ML-r²SCAN gives Ba$_3$Ir$_2$Ga in #14 a σ$_{abs}$/V for a small spherical nanoparticle in water at λ = 700–1350 nm of 5.80 μm²/μm³.